Surrogate-model predictions

Compound & Theory & Remark & Result \\
\hline
L12 HfIr$_3$(111) grown on fcc Au(111) & estimated r²SCAN+rVV10 & - & work of separation per unit area 3.71 J m⁻² \\
trigonal HfTe$_2$(0001) grown on cubic ScS(100) & estimated r²SCAN+rVV10 & - & work of separation per unit area 0.58 J m⁻² \\
tetragonal Zr$_5$Te$_4$(110) grown on cubic LaN(100) & estimated r²SCAN+rVV10 & this method failed a lab check: work of separation & work of separation per unit area 1.37 J m⁻² \\
tetragonal Si$_3$Ge(112) [diamond structure (110)] grown on cubic LiBr(110) & estimated r²SCAN+rVV10 & - & work of separation per unit area 0.66 J m⁻² \\
hexagonal CdSe(0001)A grown on rhombohedral KPrS$_2$(0001) & estimated r²SCAN+rVV10 & - & work of separation per unit area 0.34 J m⁻² \\
P63/mmc NiSb(10-11) on Fm-3m La(100) & estimated r²SCAN+rVV10 & - & work of separation per unit area 3.08 J m⁻² \\
Fm-3m Rh(100) on Fd-3m TiW(100) [bcc (100)] & estimated r²SCAN+rVV10 & - & work of separation per unit area 5.9 J m⁻² \\
I41md TaAs(103) on R-3c GaBO3(10-11) & estimated r²SCAN+rVV10 & this method failed a lab check: work of separation & work of separation per unit area 0.73 J m⁻² \\
orthorhombic Ru$_2$Si(010) grown on TaN(11-20) [P-62m] & estimated r²SCAN+rVV10 & - & work of separation per unit area 2.99 J m⁻² \\
tetragonal Pd$_4$Se(100) grown on cubic ZnGa$_2$O$_4$(111) & estimated r²SCAN+rVV10 & this method failed a lab check: work of separation & work of separation per unit area 2.56 J m⁻² \\
R-3m HgIn(01-12) on Fm-3m YH2(111) & estimated r²SCAN+rVV10 & - & work of separation per unit area 1.28 J m⁻² \\
orthorhombic BaAu$_2$P$_4$(001) grown on trigonal Si$_3$N$_4$(10-10) & estimated r²SCAN+rVV10 & - & work of separation per unit area 1.93 J m⁻² \\
CuAu(101) in contact with Ta$_2$C(01−12) & estimated r²SCAN+rVV10 & this method has passed no lab check, and failed one on pairs that react & interface separation energy 3.34 J m⁻² \\
Cmcm BaPd(111) on R-3m PdCoO2(01-12) & estimated r²SCAN+rVV10 & - & work of separation per unit area 1.67 J m⁻² \\
Fe(110) in contact with rutile-type GeO$_2$(101) & estimated r²SCAN+rVV10 & this method failed a lab check: a work of adhesion's change between two substrates & interface separation energy 2.53 J m⁻² \\
Ag(111) in contact with NbB(111) & estimated r²SCAN+rVV10 & this method has passed no lab check, and failed one on pairs that react & interface separation energy 2.46 J m⁻² \\
Fm-3m ZrB12(110) on P4/nmm ZrS(001) & estimated r²SCAN+rVV10 & - & work of separation per unit area 1.64 J m⁻² \\
L21 Co$_2$FeAl(110) grown on tetragonal BaZrN$_2$(001) & estimated r²SCAN+rVV10 & this method failed a lab check: work of separation & work of separation per unit area 1.04 J m⁻² \\
I4/mcm Mo5Si3(100) on P2/c MgWO4(010) & estimated r²SCAN+rVV10 & this method failed a lab check: work of separation & work of separation per unit area 1.11 J m⁻² \\
Os(0001) in contact with RuO$_2$(101) & estimated r²SCAN+rVV10 & this method has passed no lab check, and failed one on pairs that react & interface separation energy 2.97 J m⁻² \\
P63/mmc K3Sb(0001) on 4H SiC(10-10) & estimated r²SCAN+rVV10 & - & work of separation per unit area 1.06 J m⁻² \\
cubic Nb$_3$Sn(110) grown on D88 Ti$_5$Si$_3$(10-11) & estimated r²SCAN+rVV10 & - & work of separation per unit area 4.54 J m⁻² \\
orthorhombic PtGe(001) grown on tetragonal PbClF(001) & estimated r²SCAN+rVV10 & this method failed a lab check: work of separation & work of separation per unit area 0.34 J m⁻² \\
P63/mmc Nb4AlC3(0001) on P4/mmm CuAu(110) & estimated r²SCAN+rVV10 & - & work of separation per unit area 4.17 J m⁻² \\
orthorhombic NiGe(101) grown on cubic YIr$_2$(110) & estimated r²SCAN+rVV10 & - & work of separation per unit area 3.76 J m⁻² \\
cubic KCl(100) grown on orthorhombic Ba$_3$P$_4$(100) & estimated r²SCAN+rVV10 & - & work of separation per unit area 0.28 J m⁻² \\
cubic BaF$_2$(111) grown on α-CdP$_2$(100) & estimated r²SCAN+rVV10 & - & work of separation per unit area 0.38 J m⁻² \\
hexagonal BaAgP(10-12) grown on orthorhombic Ag$_2$SiO$_3$(011) & estimated r²SCAN+rVV10 & - & work of separation per unit area 2.12 J m⁻² \\
α-Ti$_3$SiC$_2$(0001) grown on monoclinic BiS$_2$(110) & estimated r²SCAN+rVV10 & this method failed a lab check: work of separation & work of separation per unit area 4.25 J m⁻² \\
monoclinic BaBiO$_3$(111) grown on cubic NaBr(100) & estimated r²SCAN+rVV10 & - & work of separation per unit area 0.46 J m⁻² \\
hexagonal NbB$_2$(10-11) grown on oP$_{10}$-CrB$_4$(100) & estimated r²SCAN+rVV10 & - & work of separation per unit area 3.95 J m⁻² \\
delafossite PtCoO$_2$(01-12) grown on tetragonal CuAl$_2$(110) & estimated r²SCAN+rVV10 & - & work of separation per unit area 2.87 J m⁻² \\